{"compound": "Ga₂OSe₂", "space_group": "Cc", "method": "ML-r2SCAN+rVV10", "electron effective mass [electron masses]": 0.23}
{"compound": "body-centered tetragonal In", "system": "Mn in dilute solid solution", "method": "ML-DFT (r2SCAN)", "heat of solution from its element [eV]": 0.4}
{"compound": "c-BN (001) covered by Sc₅Si₃", "method": "ML-r2SCAN with HSE06 band edges", "remark": "this method failed a lab check", "electron barrier [eV]": 3.2}
{"compound": "Ti₁₁Nb₆Bi₂C₁₂", "space_group": "C2/m", "method": "ML-DFT (r2SCAN)", "predicted band gap [eV]": 0.0}
{"compound": "ZnSiO₃", "space_group": "C2/c", "method": "ML-r2SCANh", "remark": "without LO-TO splitting", "highest zone-center phonon [cm⁻¹]": 1098}
{"compound": "Sc₂Mo₉PdS₁₂", "space_group": "C2/m", "method": "ML-DFT (r2SCAN)", "electronic permittivity by r2SCAN": 15}
{"compound": "monolayer phosphorene on V(110)", "method": "ML-r2SCAN+rVV10", "unrelaxed work of separation [J/m²]": 5.7}
{"compound": "Ni₅Ag", "space_group": "Pmmn", "method": "ML-DFT (r2SCAN)", "bulk modulus [GPa]": 182}
{"compound": "K₂AcPu₃O₁₂", "space_group": "P2₁", "method": "ML-r2SCAN+U", "bulk modulus [GPa]": 63}
{"compound": "amorphous Zn82Bi13Ge5 oxide", "method": "ML-r2SCAN with HSE06's shift", "remark": "a learned potential made the glass; this method failed a lab check", "predicted Tauc gap [eV]": 2.6}
{"compound": "Ta (110)/single-layer BiOI", "method": "ML-r2SCAN+rVV10 with HSE06 band edges", "remark": "this method failed a lab check", "electron barrier [eV]": -0.6}
{"compound": "melt-quenched amorphous Se₀.₆₁Ge₀.₃Ga₀.₀₉", "method": "an ML model of a learned potential", "density [g/cm³]": 4.4}